We used a machine-learned model to estimate what the named method would give for every value below; these are not calculations or measurements. Some random noise has been added.

As for Li on the Ge sublattice directly beside one W atom in an interstitial position in germanium, the pair dissociation energy (energy needed to split the neutral pair into isolated neutral defects) with estimated HSE06 comes out at 2.16 eV.
Using estimated HSE06, we find that the neutral binding energy (referenced to the two isolated neutral defects, positive if pairing is favoured) for a pair of adjacent defects in SiGe, ordered as zinc blende (the real alloy is random) comprising an interstitial W atom and Cd occupying one Si site is 1.7 eV.
The estimated HSE06 functional places the attachment energy (one extra neutral interstitial joining a neutral cluster, positive if bound) for the complex formed when an interstitial Ti atom joins a cluster of one In substituted next to a vacancy in Ge at 2.57 eV.
Checked the estimated HSE06 trapping energy (energy released when the neutral cluster binds one more neutral interstitial) for Au at an interstitial site held at the vacancy-centred As4V cluster in Ge and got 3.53 eV.
For a system consisting of F on a host lattice site next to one Mo atom in an interstitial position in Ge (Fd-3m), the estimated HSE06 defect binding energy (pair and separate parts all uncharged, positive means bound) is about 2.3 eV.
Here the neutral complex binding energy for a substitutional Pt atom paired with one P atom in place of a host Ge atom at nearest-neighbour distance in germanium is given by estimated HSE06 as 1.3 eV.
Using estimated HSE06, we find that the pair binding energy for Pt at an interstitial site directly beside a single Cl interstitial in silicon (remark: all defects neutral) is about 0.9 eV.
Next is Mn at an interstitial site and Cr on a host lattice site side by side in Si, where estimated HSE06 puts the binding energy (energy released when two neutral defects form a neutral pair) at about 2.64 eV.
The predicted interstitial detachment energy (cost of moving the added interstitial far from the cluster, all species neutral) for Zn at an interstitial site trapped by a vacant site bordered by one C in substitutional positions in germanium, using estimated HSE06, is about 4.8 eV.
